These calculated values have been blurred a little, so none is exact.

The work of separation W_sep obtained with approximate r2SCAN+rVV10 for monoclinic Bi2In4S9(001) on top of orthorhombic germanium selenide (001) is about 0.10 J/m².
Here the VBM of the bottom layer relative to the top layer for In2Se3-tet on GeS (remark: this method failed a lab check: barrier for holes) is given by approximate r2SCAN+rVV10 with HSE06 band edges as 0.4 eV.
Density functional theory with approximate r2SCAN puts the impurity segregation energy (interface minus bulk GaAs) for Mn substituting for Ga or In at the In0.5Ga0.5P/GaAs(001) interface (1.56×10¹⁴ atoms/cm²) at -0.23 eV.
Our approximate r2SCAN+rVV10 with HSE06 band edges estimate of the CBM of the film relative to the substrate for Pmn21 Cu3AsS4(010) on P63/mmc GaS(0001) is -0.17 eV.
Here the CBM of the film relative to the substrate for rhombohedral GST124(0001) on zinc-blende zinc telluride (111)B is given by approximate r2SCAN+rVV10 with HSE06 band edges as -1.82 eV.
When the N-O pair (N_i–O_N) in w-aluminum nitride is treated with approximate PBE0, the complex binding energy (> 0 is attractive) for O_N (q = +1) + N_i (q = -1) -> (O_N–N_i) (q = 0) is 1.47 eV.
The approximate HSE06 functional places the (−/0) defect level above the top of the valence band for the Zn-Zn pair (Zn_Ga–Zn_Ga) in 3C-gallium(III) phosphide at 0.07 eV.
Approximate HSE06 puts the (2−/−) defect level below the bottom of the conduction band for the W-Sr pair (W_Hf–Sr_Hf) in baddeleyite-type hafnia at about 1.8 eV.
Approximate r2SCAN predicts the (0/2+) defect level above the top of the valence band for the H-H pair (H_i–H_i) in theta-aluminum oxide (No. 12) to be about 2.77 eV.
Turning to crystalline TaZrN2/hafnium oxide, with 7 O/nm² at the interface (remark: a learned potential made the glass), the approximate r2SCAN unrelaxed W_sep amounts to 5.07 J/m².
According to approximate HSE06, the ΔE (substituting for Ga in In0.5Ga0.5P atomic layer 2, relative to the main interface site) for Sc_Al, Sc_Ga or Sc_In at the In0.5Al0.5P/In0.5Ga0.5P(001) interface (1.55×10¹⁴ atoms/cm²) equals about 0.0 eV.
Note that the approximate r2SCAN+rVV10 work of separation W_sep for I4/mmm KrF2(112) on Pnma LaInO3(100) is 2.12 J/m².
For a system consisting of S interstitial migration in orthorhombic yttrium trifluoride (No. 62, doubly negative), the approximate HSE06 E_mig within the (1 0 0) plane is 1.3 eV.
The value we adopt for the approximate r2SCAN (VASP, relaxed) electron SBH shift of Se substituting for Si in atomic plane 3 of the interface between amorphous Ti0.33(Si,Ge)0.67 and Si0.5Ge0.5 (site 1, coordinated by 1 Ge and 3 Si, sample 3) is -0.62 eV.
Method: approximate r2SCAN; property: metastable (+/2+) defect level above the top of the valence band; structure: the Li-C pair (Li_i–C_O) in monoclinic gallium(III) oxide; value: about 0.7 eV.
